According to ML-DFT (r2SCAN), La$_{2}$Zr$_{2}$O$_{7}$ [C2/m] has a zero point energy of 58.0 meV/atom.

According to ML-DFT (r2SCAN), Rb$_{2}$Co$_{3}$Ir$_{2}$Ru$_{6}$O$_{20}$ [P2$_{1}$/m] has a zero point energy of 67.1 meV/atom.

According to ML-DFT (r2SCAN), SrTa$_{2}$Si$_{4}$O$_{14}$ [Pc] has a zero point energy of 88 meV/atom.

According to ML-DFT (r2SCAN), Sc$_{2}$GaO$_{4}$ [C2/c] has a zero point energy of 66.2 meV/atom.

At the ML-DFT (r2SCAN) level, SrS4O13 [C2/c] shows a zero point energy of 98 meV/atom.

At the ML-DFT (r2SCAN) level, ScSb$_{3}$S$_{6}$ [Cmc2$_{1}$] shows a zero point energy of 33.4 meV/atom.

According to ML-r2SCAN+U, CrAs$_{2}$O$_{7}$ [P2$_{1}$] has a zero point energy of 80 meV/atom.

According to ML-DFT (r2SCAN), Mn$_{3}$ScS$_{3}$ [R-3] has a zero point energy of 36.7 meV/atom.